Surrogate-model predictions

[surrogate r2SCAN] CdTe in F-43m, B migration by the interstitial mechanism, zinc-blende, charge 0: migration enthalpy = 0.72 eV
[estimated HSE06] 4H-SiC, W_Si + V_Si complex in the +1 charge state: migration enthalpy = 5.66 eV
[ML-estimated r2SCAN] BN in F-43m, diffusing Pd interstitials, q = +1, zinc-blende: migration barrier = 1.17 eV
[ML-predicted r2SCAN] La2O3 in P-3m1, Pd_int in charge state +2, hexagonal: migration barrier = 1.49 eV
[ML-predicted HSE06] ZrO2 in P42/nmc, Au_int in the +1 charge state, tetragonal: rate-limiting migration barrier = 1.08 eV
[ML-r2SCAN] β-Si3N4, Sb interstitial in the +1 charge state: migration barrier = 0.1 eV
[ML-r2SCAN] GeO2 in P42/mnm, vacancy-mediated carbon diffusion, rutile, on O's site, paired with a vacancy of O, charge 0: rate-limiting migration barrier = 2.84 eV
[estimated r2SCAN] YOF in R-3m, migration of interstitial Pd, rhombohedral, charge 0: long-range migration barrier = 1.39 eV
[estimated HSE06] ZnS, As_i, q = +3, zinc-blende: migration barrier = 1.24 eV